# Learned estimates of DFT results for possibly hypothetical materials (not first-principles results)

We ran ML-r²SCAN and r²SCAN+rVV10 on Ba(BF4)2 [P-3m1] and found that its total (electronic + ionic) dielectric constant is 5.41.
We ran ML-RPBE on the (104) surface of Sc2Mg8Ag [P4/mmm] and found that its energy of carbon adsorption with the revised Perdew–Burke–Ernzerhof (RPBE) functional is 1.72 eV.
When zirconium silicon sulfide/hafnium disulfide monolayer is calculated with ML-r²SCAN+rVV10, the rigid work of separation is 0.26 J/m^2.
When Si6NO [P63/mmc] is calculated with ML-r²SCAN, the elastic shear modulus is 65 GPa.
When barium hydride chloride (001) deposited on tetragonal zirconia(100) is calculated with ML-r²SCAN+rVV10 with HSE06 band edges, the valence band offset of the film with respect to the substrate is 0.99 eV.
We ran ML-HSE06 with spin–orbit coupling on the interface of indium arsenide with Hg0.25Mg0.75S0.875Te0.125, (001) orientation, at the in-plane lattice constant of InAs (remark: this method failed a lab check) and found that its valence band offset of the first layer with respect to the second layer is 0.94 eV.
We ran ML-r²SCAN+rVV10 on a bilayer of NbFeSe5 (remark: this method failed a lab check) and found that its separation energy per unit area is 0.361 J/m^2.
When the point defect Ga_i in orthorhombic scandium molybdate is calculated with an ML model of the study of a defect (r²SCAN, against HSE06's band edges) (remark: further charges may be stable), the ΔHf of the defect at EF = E_VBM + Eg/2 in its most favorable growth limit is 0.22 eV.
We ran ML-r²SCAN on orthorhombic Cu2 O16 Zr7 [Fddd, no. 70] and found that its CBM effective mass is 6.6 m_0.
We ran ML-r²SCAN+rVV10 with HSE06 band edges on lead iodide (0001) [4H polytype] deposited on hexagonal boron arsenide (0001) and found that its valence band offset of the film with respect to the substrate is -1.36 eV.
We ran ML-r²SCAN on BiPdSbO6 [P-31c] (at 300 K) and found that its isotopically pure κph is 7.2 W m-1 K-1.
When the 4H-SiC/a-ErO1.09N0.27 interface is calculated with ML-r²SCAN with hybrid band edges (remark: a learned potential made the glass; this method failed a lab check; 4f levels left out), the conduction band offset (insulator relative to the semiconductor) is -0.25 eV.
We ran ML-r²SCAN on rhombohedral Ca1 Cu1 Li3 S3 [R3m, no. 160] and found that its elastic shear modulus is 39.7 GPa.
When amorphous In14Te36S35Se15 is calculated with ML-r²SCAN+rVV10 (remark: a learned potential made the glass), the E-modulus is 22.6 GPa.
When tetragonal Nb1 Sc2 Si2(2 1 1) [P4/mbm, no. 127] is calculated with ML-RPBE, the energy of oxygen adsorption with the revised Perdew–Burke–Ernzerhof (RPBE) functional is -2.95 eV.
When InAs0.8125P0.1875/GaSb on InAs(001) is calculated with ML-HSE06 with spin–orbit coupling (remark: this method failed a lab check), the conduction band offset of the second layer with respect to the first layer is 0.82 eV.